Estimates, from a fitted model

# ML-estimated thermal conductivity κ [W/(m K)]; ML-estimated Debye temperature [K]; ML-estimated formation enthalpy [eV atom⁻¹]; ML-estimated modulus of rigidity [GPa]
Rb$_{3}$P$_{5}$Ge$_{2}$S$_{18}$: 1.09 210 -0.63 9.6
GaSiTe3: 1.06 180 -0.30 15.7
YBiSe$_{3}$: 0.89 200 -1.17 20.5
SrGa$_{2}$SiTe$_{6}$: 0.62 180 -0.66 14.6
Rb$_{2}$Zr$_{2}$S$_{9}$: 1.34 230 -1.30 14.9
Ta$_{2}$Ti$_{5}$: 12.5 200 -0.01 25.8
TaClO$_{2}$: 4.41 280 -2.67 40.6
Na$_{10}$Tl$_{6}$Co$_{4}$Te$_{9}$S$_{3}$: 0.56 150 -0.65 10.5
AgCoSe2: 4.44 210 -0.29 23.4
SrNd$_{2}$O$_{4}$: 1.92 380 -3.53 55
Cu$_{3}$SnP$_{7}$: 3.26 390 -0.16 48.7
Ga$_{0.18}$In$_{0.82}$Te: 0.76 170 -0.39 15.8
MgSi$_{2}$: 15.0 460 -0.03 32.3
Ag0.5Na0.5Zn3InS5: 2.01 280 -0.91 22.9
CsEuMn$_{4}$N$_{4}$: 4.12 340 -0.66 48.0
Eu$_{2}$CuS$_{3}$: 1.60 260 -1.83 31.9
RbTe2Tm: 1.64 180 -1.55 18.5
SrGa$_{2}$GeS$_{6}$: 1.01 280 -1.14 22.5
Ce$_{0.73}$Sm$_{0.27}$O$_{1.915}$: 6.5 430 -3.80 79
Ni(InTe$_{2}$)$_{2}$: 1.45 170 -0.33 15.3
K$_{6}$Na$_{3}$GaB$_{3}$Sb$_{7}$: 1.09 170 -0.32 9.3
ZrSr$_{2}$O$_{4}$: 2.82 490 -3.51 69
In0.056Zr1.064Ir0.98Sb0.9: 6.7 290 -1.00 70
Ag$_{0.78}$InZn$_{0.22}$Se$_{2}$: 0.98 180 -0.51 15.7
BeBiRb: 4.38 190 -0.21 17.3
Lu6P2Rh: 4.68 230 -1.00 45.0
Cu$_{0.01}$Bi$_{2}$Te$_{2.96}$S$_{0.04}$: 1.22 160 -0.16 18.4
In$_{2}$Sn$_{6}$Te$_{5}$S$_{6}$: 0.57 170 -0.41 13.9
Tl3ZnSb5O15: 2.28 300 -1.51 35.4
ScBO$_{2.7}$S$_{0.3}$: 7.9 550 -3.14 51
Ta2PdO6: 7.0 430 -2.54 81
CaAg$_{2}$O$_{2}$: 2.07 260 -1.41 29.3